crystal & symmetry & functional & estimated band gap [eV] \\
\hline
EuMnO5As & P212121 & ML-HSE & 1.40 \\
MgGaCrS4 (magnesium gallium chromium sulfide) & Imma & ML-HSE & 2.17 \\
RbLaLi2O6 (rubidium lanthanum lithium oxide) & P4/mmm & ML-HSE & 3.92 \\
PbXe5F22As2 & Fmmm & ML-HSE & 4.48 \\
FeScTaO5 & Pbca & ML-HSE & 3.05 \\
Hf15Y16PO56 & R-3m & ML-HSE & 1.30 \\
Mg2Ni9Sb4Pd9 & Pmmm & ML-HSE & 0.00 \\
Zr4O4Se3 & Amm2 & ML-HSE & 0.77 \\